Every entry in this file is a machine-learned estimate of what the listed functional would return, not a calculated or measured result. Some random noise has been added.

ML-predicted DFT-r2SCAN | one Cl atom in an interstitial position at the interface between TiPdGe and Si(001) (remark: an idealized interface) | segregation energy (dopant energy at the best interface site minus that inside the semiconductor) | about -3.3 eV
Note on an interface holding 8.2 F atoms per square nanometre between Mg(0001) and Mo₂C(111) (ζ-Fe2N structure) (remark: this method has passed no lab check, and failed one on pairs that react): work of adhesion (energy per area to part the interface into relaxed surfaces, leaving the impurity where the energy is lower) with ML-predicted r²SCAN+rVV10 is about 2.0 J/m2.
For reference, the ML-predicted DFT-r2SCAN dopant segregation energy (best interface site relative to the semiconductor interior, negative if the interface is preferred) for an interstitial Ta atom at the plane of contact between HfSi₂ and SiGe(001) (remark: an idealized interface) is -2.5 eV.
At the ML-predicted DFT-r2SCAN level, the interfacial segregation energy for the B_Si substitutional defect sitting between the Pt₂Si film and the Si(111) surface (remark: an idealized interface) is 0.7 eV.
Here the separation energy per unit area (after relaxation, impurity kept on the side that minimizes the energy) for Ga(010) in contact with BeO(112̄0) (wurtzite structure) across an interface containing S at an areal density of 13.8 nm^-2 (remark: this method failed a lab check: a work of adhesion's change between two substrates) is given by ML-predicted r²SCAN+rVV10 as about 0.42 J/m2.
Next is the W(110)-on-Hf-ended HfB₂(0001) (aluminium diboride structure) interface carrying an amount of Cr equivalent to 1/4 ML (remark: this method has passed no lab check, and failed one on pairs that react), where ML-predicted r²SCAN+rVV10 puts the relaxed work of separation (cost per unit area of detaching the film, with the impurity on the more favourable face) at 3.9 J/m2.
For the E_bind for neutral pair from neutral constituents (energy released on pairing) for the Zr-Cd pair (ZrSi–CdSi) in Si, the ML-predicted DFT-HSE06 value is about 0.9 eV.
Within ML-predicted DFT-HSE06, the binding energy Eb (neutral defects, > 0 is attractive) for the complex formed by a tellurium-for-oxygen substitution and an antimony-for-oxygen substitution (Te_O–Sb_O) in rutile tin dioxide (P4_2/mnm, no. 136) comes to 0.77 eV.
Using ML-predicted DFT-r2SCAN, we find that the dopant segregation energy (positive if the dopant prefers the semiconductor interior to every interface site) for an interstitial Ag atom at the Si(001) face beneath a layer of ScNiSi (remark: an idealized interface) is about -2.0 eV.
ML-predicted DFT-HSE06 puts the binding energy (positive if they attract) (between neutral defects) for interstitial Cr next to interstitial Zr in rutile SnO2 (P42/mnm) at 0.1 eV.
Q: What is the ML-predicted DFT-HSE06 pairing energy (neutral pair from neutral constituents, energy released on pairing) for the complex formed by tungsten at an interstitial site and tantalum at an interstitial site in Ge? A: 1.6 eV.
With the ML-predicted DFT-HSE06 functional, the binding energy E_b for neutral defects (energy released on pairing) for a complex of a substitutional Ca impurity and a substitutional Se impurity in Si-I works out to 2.9 eV.
If ML-predicted DFT-HSE06 is used for a vacancy of Si next to Pt on Si's site in zinc-blende SiGe (F-43m, an ordered alloy), the resulting binding energy E_b (isolated defects minus complex) for neutral pair from neutral constituents is about 2.3 eV.
For a system consisting of one Nb atom in an interstitial position at the NbGe₂/SiGe(110) interface (remark: an idealized interface), the ML-predicted DFT-r2SCAN interface segregation energy is -2.7 eV.
